Estimates, from a fitted model

Columns: ML-estimated bulk modulus [gigapascals]; ML-estimated volume per atom [Å^3]; ML-estimated rigidity modulus [GPa]
K4Si24 | 83, 20.0, 52
Tl2SeBr6 | 19.3, 31.3, 8
CuFe4Ge12 | 123, 15.29, 70
BaH4I2O8 | 31.0, 13.58, 15
NiMn2Sr2As2O10 | 92, 13.13, 43
Al1.002Mn0.0018Fe0.0012HO2 | 150, 7.26, 130
yttrium zirconate (Y2Zr2O7) | 167, 13.08, 90
SiMnRh | 146, 13.91, 72
Al2Ta (Fd-3m) | 155, 15.99, 90
Zn9Mg12ErHO23 | 132, 10.76, 63
Eu2GeTeS3 | 39.7, 26.6, 20
Dy2Si2TeO9 | 131, 12.94, 57
HoYO3 | 153, 14.26, 75
Mg0.3Ni0.7O | 181, 9.19, 100
Ga0.28Fe0.72O2H | 153, 8.72, 67
Mg0.7Al0.3B2 | 152, 9.21, 130
Al1.96Ga0.04O3 | 245, 8.64, 150
GaGd3Cs3P5 | 32.0, 30.5, 17
KBa3AsO6 | 64, 17.60, 31
Mn2.87Pt1.13 | 110, 14.32, 69
NiFeGe2O6 | 130, 11.08, 55
K3O4 | 31.4, 18.47, 12
BaP2H4O8 (P-1) | 36.8, 11.41, 20
SnGaSc | 73, 20.6, 43
Al23K4 | 53, 22.0, 27
InZrCrC | 139, 15.11, 79
Zr3GeFe8 | 147, 14.09, 75
Cd0.22Mn2O7Tl1.78 | 197, 11.27, 65
CdN3 | 38.6, 14.73, 16
SeSb | 39.8, 27.4, 18
Sr11As10 | 45.6, 30.5, 24
Na0.54Ca0.46Mg0.6Ti0.4Si2O6 | 109, 11.57, 60